At the ML-r2SCAN+rVV10 level, Sr2TaO4 (space group #139) shows an imaginary dielectric function ε2(633 nm) of 0.5.